Estimated by a model fitted to DFT

[estimated r2SCAN+rVV10] lithium (110)/indium phosphide (110) interface (remark: this method failed a lab check: work of separation): ideal work of separation = 1.72 J m-2